Machine-learning estimates, not calculations

Q: What does ML-estimated r²SCAN+rVV10 give for the cubic ZrMo2(100)/orthorhombic PtGe2(110) interface?
A: The work per unit area to separate the interface into two free surfaces is 3.72 J m-2.

Q: What does ML-estimated r²SCAN+rVV10 give for the CuAu-type NbIr(110)/orthorhombic Pd3S(001) interface?
A: The work per unit area to separate the interface into two free surfaces is 3.83 J m-2.

Q: What does ML-estimated r²SCAN+rVV10 give for I4/mcm Zr2Si(001) on I4/mmm Pa(110)?
A: The work per unit area to separate the interface into two free surfaces is 3.35 J m-2.

Q: What does ML-estimated r²SCAN+rVV10 give for Cmcm YGe(010) on Fm-3m Yb(100)?
A: The work per unit area to separate the interface into two free surfaces is 1.84 J m-2.

Task: estimate the ML-estimated r²SCAN+rVV10 result for Cmmm Nb5B6(010) on Fm-3m CdF2(111) (remark: this method failed a lab check: work of separation).
Answer: work per unit area to separate the interface into two free surfaces 2.17 J m-2

Task: estimate the ML-estimated r²SCAN+rVV10 result for the cementite-type Cr3C(001)/tetragonal HfSiS(001) interface.
Answer: work per unit area to separate the interface into two free surfaces 2.53 J m-2

Task: estimate the ML-estimated r²SCAN+rVV10 result for the tetragonal TaAs(103)/rhombohedral Ga2O3(01-12) interface (remark: this method failed a lab check: work of separation).
Answer: work per unit area to separate the interface into two free surfaces 1.02 J m-2

Q: What does ML-estimated r²SCAN+rVV10 give for the CsCl-type HoRh(111)/Mn5Si3-type Ti5Si3(0001) interface?
A: The work per unit area to separate the interface into two free surfaces is 3.89 J m-2.

Q: What does ML-estimated r²SCAN+rVV10 give for Nb(110) on LiNbO3(11−20) (lithium niobate structure) (remark: this method failed a lab check: a work of adhesion's change between two substrates)?
A: The reversible work per unit area to separate the interface into two free surfaces is 2.47 J m-2.

Q: What does ML-estimated r²SCAN+rVV10 give for the bixbyite Dy2O3(110)/tetragonal Ga2AsP(112) [zincblende (110)] interface?
A: The work per unit area to separate the interface into two free surfaces is 1.4 J m-2.

Task: estimate the ML-estimated r²SCAN+rVV10 result for Pt(111) on TiC(001) (rock salt structure) (remark: this method has passed no lab check, and failed one on pairs that react).
Answer: reversible work per unit area to separate the interface into two free surfaces 3.23 J m-2

Q: What does ML-estimated r²SCAN+rVV10 give for the bcc Cs(110)/trigonal SrMg2N2(0001) interface (remark: this method failed a lab check: work of separation)?
A: The work per unit area to separate the interface into two free surfaces is 0.24 J m-2.

Q: What does ML-estimated r²SCAN+rVV10 give for I4/mmm Pt2Si(101) on Fm-3m Ag(111)?
A: The work per unit area to separate the interface into two free surfaces is 2.38 J m-2.

Task: estimate the ML-estimated r²SCAN+rVV10 result for the FeB-type TiB(001)/cubic ZnTe(110) interface (remark: this method failed a lab check: work of separation).
Answer: work per unit area to separate the interface into two free surfaces 2.06 J m-2

Task: estimate the ML-estimated r²SCAN+rVV10 result for the CsCl-type TiTc(110)/monoclinic Bi2O3(010) interface (remark: this method failed a lab check: work of separation).
Answer: work per unit area to separate the interface into two free surfaces 1.63 J m-2

Q: What does ML-estimated r²SCAN+rVV10 give for the D019 Ti3Al(10-10)/CuAu-type NbIr(101) interface?
A: The work per unit area to separate the interface into two free surfaces is 4.95 J m-2.